ML-DFT-r2SCAN predicts that Cu2Au6B (Fm-3m, cubic) has a free-carrier plasma frequency of 6.3 eV.